Within ML-r²SCAN with HSE06 band edges, ZrCu5 deposited on Ga2AsP(001) (remark: this method failed a lab check) is found to have an n-type barrier height of 0.88 eV.
Within ML-r²SCAN with HSE06 band edges, dinickel boride deposited on InGaP2(001) (remark: this method failed a lab check) is found to have an n-type barrier height of 0.88 eV.
Within ML-r²SCAN with HSE06 band edges, TiIr3 deposited on zinc oxide (0001) (remark: this method failed a lab check) is found to have an n-type barrier height of -0.64 eV.
Within ML-r²SCAN with HSE06 band edges, VSi2 on GaSb(001) (remark: this method failed a lab check) is found to have an n-type barrier height of 0.41 eV.
Within ML-r²SCAN with HSE06 band edges, Zr2Ag deposited on 3C-SiC(100) (remark: this method failed a lab check) is found to have an n-type barrier height of 0.26 eV.
Nb5Sb4 deposited on gallium phosphide (110) was studied in ML-r²SCAN with HSE06 band edges (remark: this method failed a lab check), where its n-type barrier height equals 1.24 eV.
trimolybdenum silicide deposited on 6H-SiC(0001) was studied in ML-r²SCAN with HSE06 band edges (remark: this method failed a lab check), where its n-type barrier height equals 0.94 eV.
hafnium monosilicide deposited on O-terminated diamond(100) was studied in ML-r²SCAN with HSE06 band edges (remark: this method failed a lab check), where its n-type barrier height equals 3.14 eV.
dinickel germanide deposited on gallium antimonide (100) was studied in ML-r²SCAN with HSE06 band edges (remark: this method failed a lab check), where its n-type barrier height equals 0.39 eV.
Within ML-r²SCAN with HSE06 band edges, platinum dialuminide deposited on silicon(100), with Li segregated at the interface (remark: this method failed a lab check) is found to have an n-type barrier height of 0.60 eV.
Within ML-r²SCAN with HSE06 band edges, PtSn4 deposited on gallium nitride (0001) (remark: this method failed a lab check) is found to have an n-type barrier height of 1.03 eV.
Within ML-r²SCAN with HSE06 band edges, Cu2As deposited on aluminum phosphide (001) (remark: this method failed a lab check) is found to have an n-type barrier height of 0.79 eV.
Within ML-r²SCAN with HSE06 band edges, Nb3Ir on Ge(111) (remark: this method failed a lab check) is found to have an n-type barrier height of 0.52 eV.
Within ML-r²SCAN with HSE06 band edges, Sc5Si3 deposited on c-BN(110) (remark: this method failed a lab check) is found to have an n-type barrier height of 2.92 eV.
Within ML-r²SCAN with HSE06 band edges, YGa6 deposited on germanium(110) (remark: this method failed a lab check) is found to have an n-type barrier height of 0.49 eV.
Ta5B6 on Cd2SeTe(110) was studied in ML-r²SCAN with HSE06 band edges (remark: this method failed a lab check), where its n-type barrier height equals -0.28 eV.
NbCrN deposited on AlGaN2(000-1) was studied in ML-r²SCAN with HSE06 band edges (remark: this method failed a lab check), where its n-type barrier height equals 1.94 eV.
Sc5Si3 on GaN(000-1) was studied in ML-r²SCAN with HSE06 band edges (remark: this method failed a lab check), where its n-type barrier height equals 0.67 eV.
Within ML-r²SCAN with HSE06 band edges, potassium deposited on gallium nitride (10-10) (remark: this method failed a lab check) is found to have an n-type barrier height of 0.86 eV.
V3Sn on 3C-SiC(110) was studied in ML-r²SCAN with HSE06 band edges (remark: this method failed a lab check), where its n-type barrier height equals 0.32 eV.
Ti5Sn3 on AlGaN2(0001) was studied in ML-r²SCAN with HSE06 band edges (remark: this method failed a lab check), where its n-type barrier height equals 0.94 eV.
platinum ditelluride deposited on AlGaSb2(001) was studied in ML-r²SCAN with HSE06 band edges (remark: this method failed a lab check), where its n-type barrier height equals 0.66 eV.
Ni5Ga3 deposited on silicon(110) was studied in ML-r²SCAN with HSE06 band edges (remark: this method failed a lab check), where its n-type barrier height equals 0.51 eV.
Within ML-r²SCAN with HSE06 band edges, Rh2Sn deposited on silicon(111) (remark: this method failed a lab check) is found to have an n-type barrier height of 0.64 eV.